erbium hafnium zirconium oxide (Er4Hf3Zr4O20) (P-1, No. 2), substitutional Nb impurity at the Zr site; ML-DD-RSH-CAM (remark: further charges may be stable; 4f levels left out); transition level above valence band (+1/0) 4.58 eV
ordered CsSe0.5S1.5 (Pm, No. 6), substitutional Ba impurity at the Cs site; ML-r2SCAN+rVV10 with HSE06 band edges (remark: further charges may be stable); transition level above valence band (+1/0) 1.92 eV
BaPdS2 (Cmcm), F on S's site; ML-r2SCAN+rVV10 with HSE06 band edges (remark: further charges may be stable); transition level above valence band (+1/0) 0.78 eV
cesium lead hafnium oxide (Cs2PbHf2O6) (P21/c, No. 14), Hf interstitial; ML-r2SCAN with HSE06 band edges (remark: further charges may be stable); transition level above valence band (+1/0) 3.42 eV
Rb2LiAlAs2 (Ibam), As vacancy; ML-r2SCAN with HSE06 band edges (remark: further charges may be stable); transition level above valence band (+1/0) 1.58 eV
SnSe2 (P-3m1), W on Sn's site; ML-r2SCAN+rVV10 with HSE06 band edges (remark: further charges may be stable); transition level above valence band (+1/0) 0.65 eV
lutetium ruthenium oxide (Lu2RuO5) (P42/m, No. 84), substitutional Cl impurity at the O site; ML-r2SCAN with HSE06 band edges (remark: further charges may be stable); transition level above valence band (+1/0) 1.56 eV
ordered W0.75Mo0.25Se2 (P-6m2, No. 187), W vacancy; ML-r2SCAN+rVV10 with HSE06 band edges (remark: further charges may be stable); transition level above valence band (+1/0) 0.09 eV
Ac3Ag3Bi4 intermetallic (I-43d, No. 220), Ac vacancy; ML-r2SCAN with HSE06 band edges (remark: further charges may be stable); transition level above valence band (+1/0) 0.11 eV
zinc indium hafnium nitride (ZnInHfN3) (P-3, No. 147), substitutional vanadium impurity at the Hf site; ML-HSE06 (remark: further charges may be stable); transition level above valence band (+1/0) 1.11 eV
Mo2O3(PO4)2 (Fmm2, No. 42), O interstitial; ML-HSE06 (remark: further charges may be stable); transition level above valence band (+1/0) 1.83 eV
lithium calcium aluminum oxide (LiCa2AlO4) (I-42m, No. 121), substitutional Mg impurity at the O site; ML-r2SCAN with HSE06 band edges (remark: further charges may be stable); transition level above valence band (+1/0) 4.49 eV